All values below are estimates from a machine-learned model of what the named method would give, not calculations or measurements. Some random noise has been added.

Going by estimated HSE06, the interstitial binding energy (relative to the existing neutral cluster and a distant neutral interstitial, positive if bound) for a single N interstitial attached to a vacancy with four Mg on neighbouring lattice sites in germanium should be 4.7 eV.
Estimated HSE06 capture energy (drop in energy on adding one neutral interstitial to the neutral cluster) for an extra F atom between lattice sites held at the BV complex in Si: 3.3 eV.
Estimated HSE06 | a single Sc interstitial and the S-on-Si substitution on neighbouring sites in SiGe (F-43m) (remark: all defects neutral) | defect-pair binding energy | about 1.7 eV
Estimated pair binding energy (energy of the isolated neutral defects minus that of the neutral pair) for SiGe, ordered as zinc blende (the real alloy is random) with B at an interstitial site sitting right next to one P atom in place of a host Ge atom (estimated HSE06): about 1.8 eV.
For the binding energy (energy released when two neutral defects form a neutral pair) of the first-neighbour pair formed by W on a host lattice site and one Li atom in an interstitial position in Si, estimated HSE06 yields 1.1 eV.
